Machine-learning estimates, not calculations

{"compound": "Ru5Si3(110) with an Au(110) overlayer", "method": "surrogate r²SCAN+rVV10", "work of separation [J/m²]": 3.4}
{"compound": "TmOI(001) with a ScSi(010) overlayer", "method": "surrogate r²SCAN+rVV10", "remark": "this method failed a lab check: work of separation", "work of separation [J/m²]": 0.6}
{"compound": "Fm-3m Ni(110) on Fddd TiGe2(010)", "method": "surrogate r²SCAN+rVV10", "work of separation [J/m²]": 3.7}
{"compound": "P213 CoSi(110) on Pnma TiB(001)", "method": "surrogate r²SCAN+rVV10", "work of separation [J/m²]": 4.4}